Estimated by a model fitted to DFT

We ran ML-hybrid DFT (HSE06) on Li on Si's site next to Sn on Si's site in α-quartz SiO2 (space group P3221) (remark: shallow levels aren't counted) and found that its (2−/3−) charge transition level above the VBM is 4.32 eV.
We ran ML-predicted hybrid DFT (HSE06) on Cl on C's site next to Ni on C's site in 3C-SiC (space group F-43m) (remark: shallow levels aren't counted) and found that its (+/0) charge transition level above the VBM is 2.08 eV.
We ran ML-predicted hybrid DFT (HSE06) on the Na_Ge–Hf_Ge center in rutile GeO2 (remark: shallow levels aren't counted) and found that its (2−/3−) charge transition level above the VBM is 1.77 eV.
When the Mn_In–Ba_In center in bixbyite In2O3 (space group #206) is calculated with surrogate hybrid DFT (HSE06) (remark: shallow levels aren't counted), the (0/−) charge transition level above the VBM is 1.93 eV.
When the O_i–Sb_B center in cubic BN (space group #216) is calculated with ML-predicted hybrid DFT (HSE06) (remark: shallow levels aren't counted), the (−/2−) charge transition level above the VBM is 5.31 eV.
When the W_Hf–Nb_Hf center in monoclinic HfO2 (space group #14) is calculated with estimated hybrid DFT (HSE06) (remark: shallow levels aren't counted), the (+/0) charge transition level above the VBM is 3.75 eV.
We ran ML-estimated hybrid DFT (HSE06) on the H_i–Te_O center in baddeleyite (ZrO2) (remark: shallow levels aren't counted) and found that its (3+/+) charge transition level above the VBM is 1.75 eV.
We ran ML-estimated hybrid DFT (HSE06) on the Na_i–Si_Sc center in C-type Sc2O3 (remark: shallow levels aren't counted) and found that its (2+/0) charge transition level above the VBM is 4.64 eV.
We ran surrogate hybrid DFT (HSE06) on the V_N–Fe_Al center in wurtzite AlN (remark: shallow levels aren't counted) and found that its (3+/2+) charge transition level above the VBM is 0.39 eV.
When Se on O's site next to Si on Al's site in alpha-Al2O3 (space group R-3c) is calculated with estimated hybrid DFT (HSE06) (remark: shallow levels aren't counted), the (2+/+) charge transition level above the VBM is 1.31 eV.